Predictions of a model fitted to DFT (not calculations)

| Compound | Symmetry | Case | Functional | Vacuum work function [eV] |
|---|---|---|---|---|
| tetragonal Y-Sc-Ir compound Y2ScIr2 | P4/mbm | (201) facet | ML-r2SCAN meta-GGA | 3.35 |
| orthorhombic Y-Pt-In compound Y2Pt4In3 | Cmce | (150) facet | ML-r2SCAN meta-GGA | 3.97 |